Estimates from a network trained on simulations.

ML-DFT (r2SCAN) predicts that As2Cs2Ga4O13Ra in #2 has a ΔEf of -2.02 eV/atom.